compound, symmetry, functional, unscreened plasma frequency [eV]
orthorhombic ScCu2Ga, #51, ML-r²SCAN, 4.6
tetragonal Rh4PdPt5, #123, ML-r²SCAN, 6.8
tetragonal ZrSi2Zn, #123, ML-r²SCAN, 5.1
Y16Hf8CuNi2Pd6, P63/mmc, ML-r²SCAN, 1.6
hexagonal Hf2Zr2WC5, #194, ML-r²SCAN, 2.4
orthorhombic Mn3FeTe8, #33, ML-r²SCAN+rVV10, 2.1
monoclinic Sc3Ag2Zn4, #12, ML-r²SCAN, 4.3
cubic ScGaTi4, #216, ML-r²SCAN, 2.1
tetragonal Sr2Rh4ZnAs3, #115, ML-r²SCAN, 3.4
trigonal LaAlTlFe8Pd, #162, ML-r²SCAN, 3.4
monoclinic Sr2Au2Ga, #12, ML-r²SCAN, 3.0
orthorhombic Ni3In, #59, ML-r²SCAN, 4.2
hexagonal Ti2TaAlC2, #194, ML-r²SCAN, 3.4
Co6Rh19, C2/m, ML-r²SCAN, 4.2
triclinic Y5Zr9Ni6, #2, ML-r²SCAN, 1.7
cubic Na3In2, #199, ML-r²SCAN, 2.5